Estimated by a model fitted to DFT

At the ML-r2SCAN+rVV10 level, β′-NbRu(111)/fcc Ag(111) shows a work of separation of 2.9 J/m². At the ML-r2SCAN+rVV10 level, Fm-3m ZrN(100) on P63/mmc Nb2GaC(10-10) shows a work of separation of 2.8 J/m². According to ML-r2SCAN+rVV10, cubic RuS2(100)/tetragonal Cu2CdGeSe4(001) has a work of separation of 1 J/m². At the ML-r2SCAN+rVV10 level, cubic ZrMo2(110)/cubic Co2MnSi(110) shows a work of separation of 4.3 J/m². At the ML-r2SCAN+rVV10 level, hexagonal Ni3N(11-21)/β-Ta2N(10-10) shows a work of separation of 4.1 J/m². At the ML-r2SCAN+rVV10 level, F-43m SiC(100) on P4mm PbTiO3(210) shows a work of separation of 3.8 J/m². At the ML-r2SCAN+rVV10 level, tetragonal Ta2Se(001)/cubic TaN(100) shows a work of separation of 1 J/m². According to ML-r2SCAN+rVV10, Cmcm ScSi(010) on Pnma PtGe(101) has a work of separation of 2.6 J/m².